Machine-learning estimates, not calculations

{"compound": "Fm-3m Au(111) on I4/mcm Ta5Si3(110)", "method": "estimated r2SCAN+rVV10", "work of separation [J/m2]": 3.53}
{"compound": "Al-ended Ti₂AlC(0001) (211 MAX type)/Cu₃Au(111) interface", "method": "estimated r2SCAN+rVV10", "remark": "this method has passed no lab check, and failed one on pairs that react", "work of separation [J/m2]": 3.07}